Estimates, from a fitted model

Columns: ML-estimated thermal conductivity [W/(m K)]; ML-estimated thermal expansion coefficient [10⁻⁶/K]; ML-estimated Debye characteristic temperature [K]
BaSiP = 2.30 11.1 288
WZnLiHO₅ = 1.82 13.7 359
SnSbAs₃O₇ (P3̄m1, no. 164) = 1.95 18.1 260
CaMgSn₂O₆ = 5.4 9.1 524
BaSbF₇ = 1.74 19.3 263
GaO = 20.1 7.7 375
ZrPtS = 4.81 8.9 306
NiEuP = 9.9 13.6 292
Ce₂Se₅Sn (Pbam, no. 55) = 0.83 14.9 225
LaEuBaO₄ = 2.10 10.3 327
VNa₃Te₄ = 0.71 32.8 124
ZnCS₃ = 1.66 15.8 267
Nb5Pt24 = 22.4 8.6 274
Cu₃NbS₂.₀₈Se₁.₉₂ = 2.93 11.6 268
CuCrTe₂ = 1.37 11.7 173
Ca2InF7 = 2.28 17.2 393
TeI₂ = 0.85 32.1 113
Cu₀.₁₆₂K₀.₀₁₈HfSe₂ = 1.32 10.1 205
MnBaSe₃ = 0.78 15.6 196
Te₀.₂₂Se₀.₇₈ = 1.24 27.6 158
Cmcm CsErHgTe3 = 0.51 21.7 128
AgBr4O2Si6 = 1.49 17.7 213
LaBe₀.₉₆Zn₃.₀₄P₁₂ (Im3̄, no. 204) = 2.87 8.4 416
NaLuW₂O₈ = 2.85 10.1 315